Approximate values from a learned model for possibly hypothetical materials

When the C2/m Ni$_3$Sn$_4$(100)/I4$_1$/amd YPO$_4$(100) interface is calculated with ML-r²SCAN+rVV10 with HSE06 band edges (remark: this method failed a lab check), the Schottky barrier to the conduction band is 3.2 eV. We ran ML-hybrid DFT (HSE06) on Co$_2$TiSe$_3$ (P2$_1$/m, monoclinic) and found that its estimated band gap is 0.1 eV. When amorphous Si64Nb36 oxynitride with 50% N is calculated with ML-DFT (r2SCAN) (remark: a learned potential made the glass), the low-frequency dielectric constant is 12. When melt-quenched amorphous Sc$_{0.48}$Si$_{0.4}$Mg$_{0.12}$O$_{0.82}$N$_{0.547}$ is calculated with an ML model of a learned potential, the density is 3.4 g/cm³.